Properties predicted by machine learning for materials that may not exist (not simulated directly)

| crystal | symmetry | functional | stiffness coefficient c13 [GPa] |
|---|---|---|---|
| Ba2ScInSe5 | Cmc21 | ML-r2SCAN+rVV10 | 30 |
| Sc2GeS5 | C2/c | ML-r2SCAN+rVV10 | 36 |
| monoclinic nickel molybdenum oxide Ni2Mo3O12 | C2/c | ML-r2SCAN+U | 24 |
| Co2Cu3 | R-3m | ML-r²SCAN | 94 |
| tetragonal SrPd4Al4 intermetallic | I4/m | ML-r²SCAN | 74 |
| hexagonal strontium iridium gold oxide Sr2Ir2AuO6 | P63mc | ML-r²SCAN | 52 |
| tetragonal Sr10Al20Zn3Ag2Pd15 | P-4m2 | ML-r²SCAN | 65 |
| triclinic yttrium bismuth molybdenum oxide Y16BiMo15O48 | P-1 | ML-r2SCAN+U | 132 |
| rhombohedral Nb2SrCu2 intermetallic | R3m | ML-r²SCAN | 37 |
| Hf5VC5 | R-3m | ML-r²SCAN | 108 |
| monoclinic gallium aluminum sulfide GaAlS2 | C2/c | ML-r2SCAN+rVV10 and r2SCAN | 15 |
| YTi2In | Cmmm | ML-r²SCAN | 55 |